BaMoF8 (space group P1) by ML-DFT (r2SCAN) => α_V/3 at 300 K 27.8 10⁻⁶/K
Ti4WC5 (space group R-3m) by ML-r2SCAN+rVV10 => G-modulus 221 GPa